Compound; Space group; Functional; Result
La2 Pd2 S1 Si1; P4mm, No. 99; ML-r²SCAN; plasma energy ħω_p 2.92 eV
Au4 Ba1 Bi3 Mn1; P63/mmc, No. 194; ML-r²SCAN; plasma energy ħω_p 3.82 eV
Mg5 Pd2 Sn4; Pbam, No. 55; ML-r²SCAN; plasma energy ħω_p 5.33 eV
Au1 Cu2 In5; Immm, No. 71; ML-r²SCAN; plasma energy ħω_p 6.89 eV
Te6NiAl2; P-62m; ML-r²SCAN; plasma energy ħω_p 3.05 eV
Al3 As3 Ge1 Ir4 Sc15 Sr2; P-4m2, No. 115; ML-r²SCAN; plasma energy ħω_p 1.62 eV
Ag1 Cu4 Ga1; C2/m, No. 12; ML-r²SCAN; plasma energy ħω_p 7.85 eV
Al2 Co1 Si1; Cm, No. 8; ML-r²SCAN; plasma energy ħω_p 3.95 eV
Ca2 Ga3 P1 Pt4; C2221, No. 20; ML-r²SCAN; plasma energy ħω_p 3.78 eV
Al1 Ge16 Ni3; Cmcm, No. 63; ML-r²SCAN; plasma energy ħω_p 3.23 eV
Zr3RhGa; C2/m; ML-r²SCAN; plasma energy ħω_p 2.74 eV
Ni1 Pd1 Si1; P-62m, No. 189; ML-r²SCAN; plasma energy ħω_p 3.77 eV
Ca3NiIn3Ge2; P-62m; ML-r²SCAN; plasma energy ħω_p 3.16 eV
Nb5 Se1; I4/mcm, No. 140; ML-r2SCAN, from the Fermi surface; direction-averaged plasma frequency 4.09 eV
Cu1 Ge3 Ni2; Cmmm, No. 65; ML-r²SCAN; plasma energy ħω_p 5.93 eV
CaCuZnGe2; I-4m2; ML-r²SCAN; plasma energy ħω_p 4.86 eV
Cu15 F6 H4 S6 Se4; P21/c, No. 14; ML-r²SCAN; plasma energy ħω_p 1.35 eV
La4SePTe2; Cm; ML-r2SCAN+rVV10; plasma energy ħω_p 2.94 eV
Hf2 Sb1 Sc1; Cmcm, No. 63; ML-r²SCAN; plasma energy ħω_p 2.64 eV
As2 Au1 In1; C2/m, No. 12; ML-r²SCAN; plasma energy ħω_p 5.65 eV
Ga1 Ge3 Ti5; P63/mcm, No. 193; ML-r²SCAN; plasma energy ħω_p 2.53 eV
Ni7 Si3; Pmm2, No. 25; ML-r²SCAN; plasma energy ħω_p 3.54 eV
Ag1 Al3 V12; C2/m, No. 12; ML-r²SCAN; plasma energy ħω_p 1.70 eV
C1 Pb1 Ta2; P63/mmc, No. 194; ML-r²SCAN; plasma energy ħω_p 5.56 eV